# Estimates from a network trained on simulations

Crystal & Symmetry & Functional & Remark & Result \\
\hline
Ge0.875Sn0.125/Si0.59375Ge0.40625 on Zn0.9375Cd0.0625S(110) & - & ML-HSE06 with spin–orbit coupling & this method failed a lab check & CBO (Si$_{0.59375}$Ge$_{0.40625}$ relative to Ge$_{0.875}$Sn$_{0.125}$) 0.2 eV \\
ScAl$_8$Ga & Pmna & ML-r2SCAN meta-GGA & - & modulus of elasticity in shear 40 GPa \\